Y2InN (P6_3/mmc), neutral vacancy on the N sublattice (V_{N}), N-rich regime / ML-r2SCAN / formation energy 4.70 eV
In0.375Ga0.625As0.8125Sb0.1875/In0.0625Al0.9375As0.5625Sb0.4375 heterojunction, pseudomorphic on InP(001) / ML-HSE06 + SOC (remark: this method failed a lab check) / hole barrier from the first layer into the second 0.27 eV
β-Al0.75In0.5Ga0.75O3/β-Al1.25In0.5Ga0.25O3 heterojunction, pseudomorphic on β-Al0.25Ga1.75O3(−201) / an ML model of a dielectric-dependent hybrid + SOC (remark: this method failed a lab check) / hole barrier from the first layer into the second 0.20 eV
SmMnSbO(102) surface (P4/nmm), from the bulk band edges / ML-HSE06 (remark: 4f levels left out) / ionization energy 4.24 eV